Estimates, from a fitted model

Columns: ML-estimated formation enthalpy [eV/atom]; ML-estimated thermal conductivity [W/(cm K)]; ML-estimated Debye characteristic temperature [K]; ML-estimated shear modulus [GPa]; ML-estimated T_m [K]
Cs3LiMo2O8 is -2.25 0.013 210 11.6 1106
intermetallic HfFe is -0.29 0.57 370 95 2116
AsBrCa2 is -1.81 0.025 280 24.7 1745
K2NaGdCl6 (potassium sodium gadolinium chloride) is -2.41 0.011 220 10.4 951
YSn is -0.87 0.22 280 41.8 1866
Mg2TiSi (magnesium titanium silicide) is -0.31 0.20 510 55 1498
GdRhO3 (gadolinium rhodium oxide) is -2.45 0.048 410 79 2019
Sr2CoVO6 is -2.62 0.030 450 66 1811